Estimates, from a fitted model

# ML-estimated refractive index; ML-estimated polycrystalline bulk modulus [GPa]; ML-estimated volume per atom V₀ [Å³]
Rb3LuV2O8 = 1.78, 48.2, 17.33
RbNdFeS3 = 2.41, 36.5, 25.8
Si0.8Ge0.2PbO3 = 2.01, 62, 14.79
Y2SeO2 = 2.24, 114, 17.14
PPb4AuO8 = 2.23, 51, 16.49
Ca2ZrO4 = 1.94, 127, 13.25
Na2LiAg5Se2O10 = 1.88, 56, 14.18
Rb3Nb3Hg4Te5O24 = 2.06, 43.1, 16.61
K0.79Na0.21AlSiO4 = 1.53, 56, 14.15
K2Pb(SeO4)2 = 1.77, 40.0, 15.34
Ta3AgCuO9 = 2.29, 180, 11.66
SnSTe = 3.48, 28.5, 28.0
KFeGe3O8 = 1.74, 61, 14.43
BaCu2P2O8 = 1.74, 55, 12.84
K2LiFeF6 = 1.48, 48.6, 13.20
WO2Cl2 = 2.04, 29.5, 20.8